Estimated by a model fitted to DFT

hexagonal BN, Li at an interstitial site and Sr occupying one B site side by side / estimated HSE06 (remark: shallow levels aren't counted) / transition level for +2/+1 relative to the VBM 0.23 eV
α-Al2O3, interstitial Cu beside a C_Al substitution / ML-HSE06 (remark: shallow levels aren't counted) / transition level above valence band (+4/+3) 0.51 eV
wurtzite ZnO, Ni interstitial beside Mo substituting for Zn / surrogate HSE06 (remark: shallow levels aren't counted) / position of the +5/+4 level above the VBM 0.16 eV
α-quartz SiO2, B on Si's site next to Na on Si's site / surrogate HSE06 (remark: shallow levels aren't counted) / energy of the 0/-1 transition above the valence band top 2.25 eV